Approximate values: calculated results with some random noise added.

For a system consisting of InP/AlAs0.625Sb0.375 on InP(001), the approximate HSE06 + spin-orbit coupling valence band step from AlAs0.625Sb0.375 to InP is -0.19 eV.
If you need the solute partitioning energy from silicon into GaP for the oxygen interstitial defect at the interface formed by GaP on the (001) face of silicon (1.69×10¹⁴ per cm²), approximate HSE06 gives 1.33 eV.
Going by approximate r2SCAN, the relative energy of the most stable configuration found at 4.4 Å separation (q = -2, closest pair set to zero) for boron substituting for carbon next to scandium substituting for silicon (BC–ScSi) in 4H-SiC (remark: B_C–Sc_Si can rearrange into a lower defect) should be about -0.8 eV.
Entry for carbon substituting for nitrogen next to magnesium substituting for gallium (CN–MgGa) in GaN: approximate r2SCAN relative energy of the most stable configuration found at 3.23 Å separation (q = -2, closest pair set to zero) = about -0.8 eV.
Property: conduction band step from ZnV2O6 to Rb2PtC2; system: Rb2PtC2(11-20) on top of ZnV2O6(10-1); approximate r2SCAN+rVV10 with HSE06 band edges value: about 1.0 eV.
Approximate r2SCAN free energy of grain boundary segregation for Si in Pd at 400 K: -1.40 eV.
When diffusion of aluminum-site magnesium via aluminum vacancies in AlN (4- charge state) (remark: The guest and the vacancy have formal charges of one sign, so they may repel, and be kept together only by the definition) is treated with approximate r2SCAN, the highest TS energy among impurity hops is 1.59 eV.
What does approximate r2SCAN+rVV10 give for the work of interfacial separation of P63/mmc Co(0001) on P63/mmc La(0001)? about 3.0 J/m^2.
According to approximate r2SCAN+rVV10 with HSE06 band edges, the conduction band step from HfO2 to ZrO2 for tetragonal ZrO2(001) on top of HfO2(010) (Pbca) equals -0.9 eV.
Note that the approximate HSE06 + spin-orbit coupling ΔSBH for electrons for silicon contacted by amorphous Co0.50Si0.50 (sample 2) with P in place of Si at site 1 of plane 2 (4 neighboring Si atoms) is -0.27 eV.
We consider hafnium substituting for lanthanum next to zirconium substituting for lanthanum (HfLa–ZrLa) in A-type La2O3 (remark: a level of Hf_La–Zr_La(-1) may be missing), for which the approximate HSE06 (−/0) thermodynamic transition level below the conduction band edge is 0.3 eV.
For reference, the approximate r2SCAN vacancy formation energy for diffusion of platinum-site gold via platinum vacancies in Pt is 0.3 eV.
Within the approximate HSE06 approximation, the metastable (2−/−) thermodynamic transition level above the valence band edge for gallium substituting for aluminum next to an oxygen self-interstitial (Ga_{Al}–O_{i}) in α-Al2O3 (R-3c) takes the value 3.69 eV.
